Machine-learning estimates (not first-principles results).

Task: estimate the ML-DFT-r2SCAN result for scandium phosphide (Sc3P) (space group No. 62).
Answer: isochoric specific heat capacity (298 K) 0.55 J g⁻¹ K⁻¹

Task: estimate the ML-DFT-r2SCAN result for the Ni-Ag-Mg compound Ni2AgMg3 (space group No. 123).
Answer: ρλ along the worst axis 12 ×10⁻¹⁶ Ω m²

Task: estimate the ML-DFT-r2SCAN result for CrCu2GeS4 (space group No. 121).
Answer: ν 0.34

Q: What does ML-r2SCAN+rVV10 give for rubidium cerium copper chloride (Rb2CeCuCl8) (space group No. 2)?
A: The estimated minimum vertical band gap in the presence of SOC is 1.0 eV.

Task: estimate the ML-DFT-r2SCAN result for platinum gallium antimonide (Pt6GaSb) (space group No. 123).
Answer: volume-normalized absorption cross section of a small nanosphere in water (400–700 nm) 8.1 μm²/μm³

Q: What does ML-DFT-r2SCAN give for lanthanum yttrium aluminum telluride (La2YAlTe6) (space group No. 36)?
A: The polaronic binding energy of a hole is 24 meV.

Q: What does ML-r2SCAN shifted to the HSE06 gap + spin-orbit coupling give for Tl8Rb4K2CsF15 (space group No. 4)?
A: The theoretical maximum power conversion efficiency of a 0.5 μm thick solar cell from direct absorption is 0 %.

Task: estimate the ML-DFT-r2SCAN result for V4RbSe5S3 (space group No. 8).
Answer: D(EF) 0.19 per eV per atom

Task: estimate the ML-DFT-r2SCAN result for the Nb-Rh compound NbRh2 (space group No. 227).
Answer: Fermi-level density of states 0.9 per eV per atom

Q: What does ML-r2SCAN+rVV10 give for amorphous Al92N8 at 2.402 g/cm³ (remark: a learned potential made the glass; the potential biases the coordination)?
A: The average coordination number Z is 6.

Q: What does ML-r2SCAN+U give for In2SrTeO8 (space group No. 65) (at T = 300 K)?
A: The Cv-weighted anharmonic phonon linewidth as % of frequency is 2.3.

Task: estimate the ML-DFT-r2SCAN result for lanthanum nickel copper germanide (LaNiCuGe2) (space group No. 119).
Answer: Fermi velocity vF (rms) 6.5 ×10⁵ m/s

Task: estimate the ML-DFT-r2SCAN result for rhodium ruthenium telluride (RhRuTe4) (space group No. 14).
Answer: volume-normalized absorption cross section of a small nanosphere in water (400–700 nm) 8.5 μm²/μm³

Q: What does ML-r2SCAN+U+rVV10 shifted to the HSE06 gap give for Tl2V6Fe2TcCl22 (space group P21/m)?
A: The direct optical absorption coefficient α at λ = 589 nm is 1 per μm.

Q: What does ML-DFT-r2SCAN give for calcium cobalt hydride (Ca2Co2H) (space group No. 123)?
A: The net magnetization is 0.01 T.

Task: estimate the ML-DFT-HSE06 result for strontium tin sulfide (SrSnS2) (space group No. 46).
Answer: estimated minimum vertical band gap in the presence of SOC 0.9 eV

Q: What does ML-DFT-r2SCAN give for potassium barium molybdenum nitride (KBa3Mo5N5) (space group No. 12)?
A: The magnetic energy difference ΔE = E_other − EFM (lowest-energy other order) is -2 meV per magnetic atom.

Q: What does ML-r2SCAN+rVV10 give for an Y(0001) coating on YVO4(100) (remark: this method failed a lab check)?
A: The equilibrium contact angle is 38 °.

Q: What does ML-DFT-r2SCAN give for Rh4AlSi3 (space group R3)?
A: The reflectance R(λ_dip) is 38 %.

Q: What does ML-r2SCAN+rVV10 and r2SCAN give for Be2HgOS2 (space group No. 36)?
A: The maximum thickness-mode electromechanical coupling coefficient k_t² is 1.7 %.

Q: What does ML-r2SCAN+rVV10 give for MgAl2SnAs4 (space group P-1)?
A: The estimated volume deformation potential of the minimum direct band gap is -4.3 eV.

Task: estimate the ML-DFT-r2SCAN result for the La-Ni-Al compound LaNi4Al6 (space group No. 187).
Answer: lowest bulk plasmon energy 16 eV

Q: What does ML-HSE06 + spin-orbit coupling give for Zn0.25Cd0.75Se0.3125Te0.6875/Cd0.3125Hg0.6875Te (substrate: CdTe(001))?
A: The estimated energy gap of Zn0.25Cd0.75Se0.3125Te0.6875 is 1.0 eV.

Task: estimate the ML-DFT-r2SCAN result for the Sr-Pt-Zn-Ga compound Sr2Pt4Zn3Ga (space group No. 115).
Answer: bandgap calculated with spin–orbit coupling (SOC) 0.0 eV